Machine-learning estimates, not calculations

| Formula | Theory | Remark | Result |
|---|---|---|---|
| tetragonal YSi2(001)/face-centered cubic Pd(111) stack | surrogate r2SCAN+rVV10 | - | work per unit area to separate the interface into two free surfaces 4.09 J/m2 |
| Ru(0001)/NaTaO3(010) (orthorhombic perovskite type) interface | surrogate r2SCAN+rVV10 | this method failed a lab check: a work of adhesion's change between two substrates | reversible work per unit area to separate the interface into two free surfaces 0.94 J/m2 |
| cubic LaPt2(111)/tetragonal Pt3Ge(101) stack | surrogate r2SCAN+rVV10 | - | work per unit area to separate the interface into two free surfaces 3.69 J/m2 |
| L12 ThRh3(100)/tetragonal Ta4N5(100) stack | surrogate r2SCAN+rVV10 | - | work per unit area to separate the interface into two free surfaces 3.99 J/m2 |
| cubic LaZn(110)/orthorhombic Sb2S3(101) stack | surrogate r2SCAN+rVV10 | this method failed a lab check: work of separation | work per unit area to separate the interface into two free surfaces 2.08 J/m2 |
| P-62m TaN(11-20) on R3m NiS(11-20) | surrogate r2SCAN+rVV10 | - | work per unit area to separate the interface into two free surfaces 0.85 J/m2 |
| cubic antiperovskite Sr3BiN(110)/orthorhombic ZnAs(100) stack | surrogate r2SCAN+rVV10 | - | work per unit area to separate the interface into two free surfaces 1 J/m2 |
| rutile-type RuO2(101)/hexagonal SrPd5(10-10) stack | surrogate r2SCAN+rVV10 | - | work per unit area to separate the interface into two free surfaces 2.17 J/m2 |
| Fd-3m YNi2(110) on Pnnm FeP2(010) | surrogate r2SCAN+rVV10 | this method failed a lab check: work of separation | work per unit area to separate the interface into two free surfaces 3.46 J/m2 |
| marcasite-type NiSb2(010)/cubic LuS(100) stack | surrogate r2SCAN+rVV10 | - | work per unit area to separate the interface into two free surfaces 1.36 J/m2 |
| Na(110)/LaScO3(001) (orthorhombic perovskite type) interface | surrogate r2SCAN+rVV10 | this method failed a lab check: a work of adhesion's change between two substrates | reversible work per unit area to separate the interface into two free surfaces 0.62 J/m2 |
| rhombohedral As(0001)/orthorhombic RuB2(001) stack | surrogate r2SCAN+rVV10 | - | work per unit area to separate the interface into two free surfaces 1.64 J/m2 |
| tetragonal TiAlN2(001) [rock salt (100)]/bixbyite Dy2O3(110) stack | surrogate r2SCAN+rVV10 | this method failed a lab check: work of separation | work per unit area to separate the interface into two free surfaces 1.98 J/m2 |
| monoclinic LaTaO4(100)/cubic GaP(110) stack | surrogate r2SCAN+rVV10 | - | work per unit area to separate the interface into two free surfaces 0.91 J/m2 |
| P21/m TiS3(10-1) on I4/mcm Ba3SiO5(001) | surrogate r2SCAN+rVV10 | - | work per unit area to separate the interface into two free surfaces 0.75 J/m2 |
| SiC(110) [F-43m]/cubic BaF2(111) stack | surrogate r2SCAN+rVV10 | - | work per unit area to separate the interface into two free surfaces 1.16 J/m2 |